Within ML-r²SCAN+rVV10, Fm-3m ZrB12(111) on I4/mmm La2O2Te(103) (remark: this method failed a lab check) is found to have a W_sep of 1.6 J/m2.
cubic CaO(100) grown on anosovite-type Ta3N5(001) was studied in ML-r²SCAN+rVV10 (remark: this method failed a lab check), where its W_sep equals 1.6 J/m2.
Within ML-r²SCAN+rVV10, layered perovskite Ca3Ti2O7(100) grown on cubic V3Si(111) (remark: this method failed a lab check) is found to have a W_sep of 2.4 J/m2.
Within ML-r²SCAN+rVV10, tetragonal Hf3Ge(100) grown on half-Heusler TaRuSb(100) (remark: this method failed a lab check) is found to have a W_sep of 3.6 J/m2.
Within ML-r²SCAN+rVV10, body-centered cubic V(110) grown on body-centered cubic W(110), coincidence cell 2 (remark: this method failed a lab check) is found to have a W_sep of 6.4 J/m2.
trirutile-type Bi2MgO6(101) grown on monoclinic Ga2O3(100) was studied in ML-r²SCAN+rVV10 (remark: this method failed a lab check), where its W_sep equals 1.0 J/m2.
Within ML-r²SCAN+rVV10, P42/nmc HfO2(100) on P63/mmc Zr3Al3C5(0001) (remark: this method failed a lab check) is found to have a W_sep of 2.2 J/m2.
cubic BAs(110) grown on monoclinic Ba2ZnO3(001), coincidence cell 2 was studied in ML-r²SCAN+rVV10 (remark: this method failed a lab check), where its W_sep equals 1.2 J/m2.
Within ML-r²SCAN+rVV10, face-centered cubic Au(110) grown on trigonal ZrS2(0001) (remark: this method failed a lab check) is found to have a W_sep of 0.8 J/m2.
Within ML-r²SCAN+rVV10, body-centered cubic Li(100) grown on monoclinic BiO2(11-1) (remark: this method failed a lab check) is found to have a W_sep of 5.0 J/m2.
Within ML-r²SCAN+rVV10, antiferroelectric PbZrO3(001) grown on hexagonal LiPd(0001) (remark: this method failed a lab check) is found to have a W_sep of 1.9 J/m2.
hexagonal CdSe(0001)A grown on tetragonal TiAl3(001) was studied in ML-r²SCAN+rVV10 (remark: this method failed a lab check), where its W_sep equals 1.9 J/m2.